{"compound": "monoclinic cesium niobium oxide (CsNb3O8)", "space_group": "No. 15", "method": "ML-DD-r²SCANH with spin-orbit coupling", "predicted band gap [eV]": 5.5}
{"compound": "CuMnF5", "space_group": "C2/m", "method": "ML-HSE06", "predicted band gap [eV]": 3.1}
{"compound": "tetragonal V8Sn7BiS28O4", "space_group": "No. 109", "method": "ML-HSE06", "predicted band gap [eV]": 1.2}
{"compound": "Y12BiIn11Se36", "space_group": "Pm", "method": "ML-HSE06+D3", "predicted band gap [eV]": 1.8}
{"compound": "Na4PaW3O12", "space_group": "Im-3m", "method": "ML-HSE06", "predicted band gap [eV]": 0.0}
{"compound": "monoclinic LiMn5Br3F8", "space_group": "No. 12", "method": "ML-HSE06", "predicted band gap [eV]": 4.5}
{"compound": "Mg2GaSbN4", "space_group": "I-4", "method": "ML-HSE06", "predicted band gap [eV]": 2.8}
{"compound": "orthorhombic yttrium bismuth arsenide (Y6BiAs4)", "space_group": "No. 63", "method": "ML-HSE06", "predicted band gap [eV]": 0.0}